A machine-learned model estimated all of the following values to approximate the stated functional; they are not calculations or measurements. Some random noise has been added.

With the ML-predicted r2SCAN functional, the minimum segregation energy (interface minus semiconductor interior, at the most favourable site) for the Hf/Si(001) interface with a single Be atom replacing Si (remark: an idealized interface) works out to about -2.2 eV.
For an interstitial Sc atom at the interface of Ni3Ge on Si(110) (remark: an idealized interface), the best-site segregation energy at the ML-predicted r2SCAN level of theory is -2.7 eV.
This section concerns a substitutional Cl atom and Al occupying one Si site side by side in silicon (remark: all defects neutral), whose pairwise binding energy in ML-predicted HSE06 is 2.2 eV.
Turning to the Si_Ge substitutional defect at the boundary between Ge(111) and a film of TaN (remark: an idealized interface), the ML-predicted r2SCAN segregation energy (energy change on moving the dopant from inside the semiconductor to its most stable interface site) amounts to -0.7 eV.
When one Cd atom in place of a host Hf atom as a nearest neighbour of one H atom in an interstitial position in Hf0.5Zr0.5O2 in hafnia's polar orthorhombic form, with Hf and Zr in alternate (001) planes is treated with ML-predicted HSE06, the pairing energy (isolated neutral defects minus neutral pair, positive if bound) is 4.9 eV.
Using ML-predicted HSE06, we find that the binding energy (neutral pair relative to its separate neutral parts, positive if bound) for Pd at a site normally held by Si with a single La atom replacing Si as its nearest neighbour in SiGe (F-43m) is about 1.4 eV.
For the sequential binding energy (energy with which the preformed neutral cluster holds one further neutral interstitial) for a vacancy decorated with one Zn on adjacent substitutional sites in Ge (Fd-3m) after capturing Zn at an interstitial site, the ML-predicted HSE06 value is 3.86 eV.
